Estimates from a network trained on simulations for known or invented materials (not simulated directly)

Calculations on antisite Bi on the Al sublattice in tetragonal Al2 Bi1 Se4 (P4/nnc, No. 126) (in the growth that favours it most) with ML-r²SCAN+rVV10 with HSE06 band edges (remark: further charges may be stable) yield a formation energy with Fermi level in mid gap of 0.87 eV.
With ML-PBEsol, we obtain for the (110) monoclinic CaAl7Pt2Au16 surface (P2/m) a work function of 4.62 eV.
With ML-r²SCAN with HSE06 band edges, we obtain for GaSb(001) contacted by LaIr2 (remark: this method failed a lab check) an electron barrier of 0.19 eV.
Calculations on orthorhombic Y3SiSe2 (Immm) with ML-HSE06 yield an estimated band gap of 0.00 eV.